A machine-learned model estimated all of the following values to approximate the stated functional; they are not calculations or measurements. Some random noise has been added.

Within the surrogate r2SCAN approximation, the relaxed separation work for a film of Au (111) on rhombohedral trifluoride-type AlF3 (11-20) with sulfur at 10.8 atoms per nm² at the interface (remark: not checked against measurements) takes the value 0.16 J/m2.
Evaluating the work of separation (relaxed, with the impurity staying on whichever surface gives the lower energy) for Sn (100) bonded to caesium chloride-type RuSi (110) with 1.4e15 atoms/cm² of titanium in between (remark: not checked against measurements) with surrogate r2SCAN gives 2.7 J/m2.
The surrogate HSE06 functional places the trap binding energy (last interstitial only, all species neutral, positive if trapped) for the defect in diamond-cubic Ge (Fd-3m) made by adding the Mo_i defect to the dopant-decorated vacancy TeV at about 2.57 eV.
Here the binding energy Eb (positive means attraction) for neutral pair from neutral constituents for a sulfur–carbon defect pair (Sᵢ–C_O) in quartz (SiO₂) (P3₂21) is given by surrogate HSE06 as about 3.9 eV.
We consider an interstitial Hf atom adjacent to Sb incorporated on the W sublattice in 2H-WSe2, for which the surrogate HSE06 pair binding energy for neutral pair from neutral constituents (> 0 is attractive) is 1.8 eV.
With exchange and correlation described by surrogate r2SCAN, the interfacial segregation energy for one vanadium atom in an interstitial position at the buried interface of V5Si3-covered SiGe (110) (remark: an idealized interface) is about -3.0 eV.
According to surrogate HSE06, the Eb (neutral defects, energy released on pairing) for a defect pair of a Ti substitutional on Mg and a vanadium substitutional on Mg in magnesium oxide equals 2.5 eV.
Surrogate r2SCAN | the F_i defect at the boundary between Si (110) and a film of SrGe (remark: an idealized interface) | segregation energy (final minus initial energy as the dopant leaves the semiconductor interior for the best interface site) | about -3.7 eV
The Eb (neutral defects, positive if bound) obtained with surrogate HSE06 for the Cd_Ge–Li_i complex in zinc-blende Si0.5Ge0.5 (ordered mixed crystal) is about 1.47 eV.
In the surrogate r2SCAN description of an overlayer of Ti (0001) on FeB-type TiB (210) with carbon at a dose of 7.7e14 cm^-2 at the buried interface (remark: not checked against measurements), the work of adhesion (energy per area to part the interface into relaxed surfaces, leaving the impurity where the energy is lower) is 3.9 J/m2.
For reference, the surrogate HSE06 binding energy Eb for neutral pair from neutral constituents (energy cost of separating the pair) for La on Sc's site next to interstitial vanadium in cubic Sc2O3 (Ia-3) is 0.7 eV.
Applied to NbB on Ge (111) with fluorine at an interstitial site at the interface (remark: an idealized interface), surrogate r2SCAN gives the segregation energy (negative when the best interface site is more stable than a site inside the semiconductor) as -1.86 eV.
